compound  theory  remark  Young contact angle θY [°]
Pt(111)–rock salt-structured CaO(001) interface  ML-r2SCAN+rVV10  this method failed a lab check  117
Ru(0001)–anti-CdI2-structured Ta2C(01−11) interface  ML-r2SCAN+rVV10  this method failed a lab check  61
Pt3Sn(111)–Ti-terminated 312 MAX-structured Ti3SiC2(0001) interface  ML-r2SCAN+rVV10  this method failed a lab check  0
Cu(111) on O-ended PdCoO2(0001) (delafossite structure)  ML-r2SCAN+rVV10  this method failed a lab check  56
Ag(001)–TiSi-terminated Mn5Si3-structured Ti5Si3(0001) interface  ML-r2SCAN+rVV10  this method failed a lab check  40
Sn(100)–orthorhombic perovskite-structured SrSnO3(001) interface  ML-r2SCAN+rVV10  this method failed a lab check  43
Re(0001) on Li2O(110) (antifluorite structure)  ML-r2SCAN+rVV10  this method failed a lab check  127
Tl(0001)–FeB-structured TiSi(001) interface  ML-r2SCAN+rVV10  this method failed a lab check  1
CuZn(110)–paratellurite-structured TeO2(100) interface  ML-r2SCAN+rVV10  this method failed a lab check  131
NiAl(110)–ζ-Fe2N-structured W2C(111) interface  ML-r2SCAN+rVV10  this method failed a lab check  59
Zn(0001)–Ta-terminated ε-Fe2N-structured Ta2N(0001) interface  ML-r2SCAN+rVV10  this method failed a lab check  0
Cu(111) on ZrO2(001) (baddeleyite structure)  ML-r2SCAN+rVV10  this method failed a lab check  115
CuAu(101)–α-MoB-structured WB(110) interface  ML-r2SCAN+rVV10  this method failed a lab check  11
Zn(0001)–TiSi-terminated Mn5Si3-structured Ti5Si3(10−11) interface  ML-r2SCAN+rVV10  this method failed a lab check  0
Re(0001)–rhenium diboride-structured ReB2(11−20) interface  ML-r2SCAN+rVV10  this method failed a lab check  42
K(110)–SiO2(0001) (quartz type) interface  ML-r2SCAN+rVV10  this method failed a lab check  83
TiAl(101)–Co-terminated FeSi-structured CoSi(111) interface  ML-r2SCAN+rVV10  this method failed a lab check  37
CoAl(110)–SiO2(100) (rutile type) interface  ML-r2SCAN+rVV10  this method failed a lab check  151
Rh(111)–ruthenium diboride-structured RuB2(110) interface  ML-r2SCAN+rVV10  this method failed a lab check  43
W(110)–C40-structured TaSi2(0001) interface  ML-r2SCAN+rVV10  this method failed a lab check  67
Nb(110) on BeO(10−10) (wurtzite structure)  ML-r2SCAN+rVV10  this method failed a lab check  124
Ba(110)–Ta-terminated TaN(10−11) (tungsten carbide type) interface  ML-r2SCAN+rVV10  this method failed a lab check  0
Fe(110)–CrB-structured NbB(010) interface  ML-r2SCAN+rVV10  this method failed a lab check  55
Cu(111)–B-terminated aluminium diboride-structured TaB2(0001) interface  ML-r2SCAN+rVV10  this method failed a lab check  41
Pb(001)–N-terminated TaN(10−12) (tungsten carbide type) interface  ML-r2SCAN+rVV10  this method failed a lab check  17
Y(0001)–Al2O3(100) (β-gallia type) interface  ML-r2SCAN+rVV10  this method failed a lab check  99
Al(111)–GeO2(110) (rutile type) interface  ML-r2SCAN+rVV10  this method failed a lab check  57
V(110) on TaN-ended Ta2N(11−21) (ε-Fe2N structure)  ML-r2SCAN+rVV10  this method failed a lab check  53
Rh(111)–rock salt-structured MgO(110) interface  ML-r2SCAN+rVV10  this method failed a lab check  100
Cu(001)–rock salt-structured LiCl(001) interface  ML-r2SCAN+rVV10  this method failed a lab check  143
Ir(111)–Co2Si-structured Ni2Si(210) interface  ML-r2SCAN+rVV10  this method failed a lab check  57
Ca(001)–ThH2-structured Pt2Si(101) interface  ML-r2SCAN+rVV10  this method failed a lab check  0